Estimated by a model fitted to DFT

## ferroelectric orthorhombic HfO2, 1NN complex of the Cu interstitial with one Sc atom in place of a host Hf atom
ML-predicted HSE06 results
neutral binding energy: 4.93 eV

## bulk 2H-MoS2, interstitial Sb atom in the -1 charge state
ML-estimated r2SCAN results
migration barrier: 0.92 eV

## HfZrO4 (Pc), single Ga atom replacing Hf immediately neighbouring La substituting for Hf, an ordered alloy
ML-HSE06 results
remark: shallow levels aren't counted
charge transition level (+2/+1) below the conduction band minimum: 5.13 eV

## 4H-silicon carbide, complex of a Be-on-Si substitution and vanadium at an interstitial site
ML-predicted HSE06 results
binding energy Eb (neutral defects, energy cost of separating the pair): 5.74 eV